crystal	theory	remark	result
non-crystalline silver-germanium-tellurium-selenium (9 at.% Ag, 25 at.% Ge, 33 at.% Te and 33 at.% Se)	ML-r²SCAN	a learned potential made the glass	static dielectric constant 20.1
ThCl₄(100)/LaOCl(001) heterointerface	ML-r²SCAN+rVV10 with HSE06 band edges	-	valence offset (film less substrate) -0.78 eV